Surrogate-model predictions

ML-estimated hybrid DFT (HSE06) gives substitutional Cd on the Hf site adjacent to substitutional Nb on the Hf site in monoclinic hafnium dioxide (space group P21/c) a binding energy (positive if they attract) (Cd_Hf(-1) + Nb_Hf(+1) → Cd_Hf–Nb_Hf(0)) of 0.46 eV. estimated hybrid DFT (HSE06) predicts that substitutional W on the C site adjacent to O in an interstitial position in 4H-carborundum has a binding energy (positive if they attract) (Fermi level at the conduction band's bottom) of 1.21 eV. estimated hybrid DFT (HSE06) predicts that substitutional Fe on the Al site adjacent to Fe in an interstitial position in alpha-aluminium oxide has a binding energy (positive if they attract) (Fe_Al(-1) + Fe_i(+1) → Fe_Al–Fe_i(0)) of 1.33 eV.